Estimates, from a fitted model

For each compound: ML-estimated energy gap [electron-volts]; ML-estimated thermal conductivity [W/m·K]; ML-estimated bulk modulus [GPa]
BF2FeO3Sr = 2.70, 3.98, 90
LiO6P2 (space group P42/mnm) = 8.39, 4.07, 53
FePSe = 0.29, 12.6, 130
BrI3O4Y4 = 4.67, 2.94, 37
Gd2As2H2O9 = 5.39, 2.37, 100
Mo0.1Ge0.9S2 = 2.41, 3.28, 20
BaInLi4Sb3 = 0.72, 1.77, 32
Zn0.097Pt0.873S2 = 0.94, 19.2, 64
NaO2Sm = 5.39, 4.15, 90
RuSe0.195S1.755 = 1.28, 12.8, 180
Na3SBr0.4Cl0.6 = 3.58, 1.96, 26
Mn0.9Mg0.1Te = 1.71, 1.75, 38
CdNaP = 1.07, 2.43, 46
Ca2SmTaO6 = 4.52, 2.18, 150
BrCl3 = 2.70, 1.06, 7.0
ZnAs0.6P1.4 = 1.60, 4.45, 60
TeZrS3 = 1.39, 2.09, 36
K2CuCl1.9O0.1Br2 = 1.85, 0.95, 17
As2K3Mg3 = 0.90, 2.05, 23
Nb3O16Pr2SbSi2 = 3.56, 1.50, 120
Cr2CdSe3.96S0.04 = 1.25, 2.86, 80
Li4Se4Si = 3.41, 1.71, 31
Ba2Ga0.05Y0.95InTe5 = 1.30, 0.64, 32
H8MgSm2 (space group P42nm) = 2.89, 3.36, 63
Cr0.2Se2W0.8 (space group P63/mmc) = 1.35, 16.6, 48
K3SmAs1.9P0.1S8 = 2.27, 0.88, 19
Ag5KSe3 = 0.78, 0.250, 42
TiTaN3 = 1.30, 7.2, 240
SnSb0.8Bi0.2BS4 = 1.86, 1.06, 23
PbMo0.72Ru0.28S4 = 1.24, 1.28, 31
Bi2F8Hg3O2 = 3.58, 0.62, 65
Cs2InAgBr5.95Cl0.05 = 2.36, 0.51, 25